crystal  symmetry  case  theory  remark  result
monolayer GaS on IrTe2  -  -  ML-r2SCAN+rVV10  -  energy per unit area to separate the interface into unrelaxed slabs 0.2 J/m^2
Cu2ZnSiTe2S2  C2, no. 5  hydrogen interstitial, growth conditions giving the lowest defect formation energy  ML-r2SCAN with HSE06 band edges  further charges may be stable  formation energy (E_F = E_g/2) 1.6 eV
Al2SnS4  P4/n, no. 85  -  ML-r2SCAN+rVV10  -  m_h* 0.9 m₀
ZrTaGe2  P4/mmm  neutral Ta vacancy, Ta-rich  ML-r2SCAN meta-GGA  -  formation enthalpy 0.8 eV
Gd2Sn2O7(110) on top of ilmenite-type CaSnO3(0001)  -  -  ML-r2SCAN+rVV10  this method failed a lab check  W_sep 1.2 J/m^2
Au2Pb on InAs(001)  -  -  ML-r2SCAN meta-GGA  -  specific interface energy γ_i 0.4 J/m^2
IrTe2 contact to GaN(000-1)  -  -  ML-r2SCAN with HSE06 band edges  this method failed a lab check  φ_Bn 2.3 eV
amorphous Sb29Ge17Te54  -  -  ML-r2SCAN+rVV10  a learned potential made the glass  per-atom formation energy 0.0 eV atom⁻¹
Ge5O(AsO4)6  R-3  -  ML-r2SCAN meta-GGA  -  B_0 63 GPa
β-(AlxIn1−x)2O3 (x = 0.75)/β-(AlxGa1−x)2O3 (x = 0.625) interface, pseudomorphic on β-Al0.75In0.5Ga0.75O3(001)  -  -  an ML model of a dielectric-dependent hybrid with spin–orbit coupling  this method failed a lab check  electron barrier from β-Al1.5In0.5O3 into β-Al1.25Ga0.75O3 0.2 eV
C8Li6Zn2O4N4  P21/c, no. 14  -  ML-r2SCAN+rVV10  -  electron band mass 4 m₀
89Ta2O5·11In2O3 glass  -  -  ML-r2SCAN+rVV10  a learned potential made the glass  per-atom formation energy -2.9 eV atom⁻¹
Co82Y5Si7B6 glass  -  -  ML-r2SCAN meta-GGA  a learned potential made the glass; the modulus is about 15% above a fully relaxed glass's  E 144 GPa
BiInO3/Sr0.5Pb0.5Sn0.5Ge0.5O3 on KTaO3(001)  -  -  an ML model of a dielectric-dependent hybrid with spin–orbit coupling  this method failed a lab check  electron barrier from BiInO3 into Sr0.5Pb0.5Sn0.5Ge0.5O3 -1.4 eV
Mg3La contact to SiGe(110)  -  -  ML-r2SCAN meta-GGA  -  specific interface energy γ_i -0.4 J/m^2
Fm-3m NaI(100) on R-3m RbHoS2(10-11)  -  -  ML-r2SCAN+rVV10 with HSE06 band edges  4f levels left out  hole barrier from NaI into RbHoS2 -0.4 eV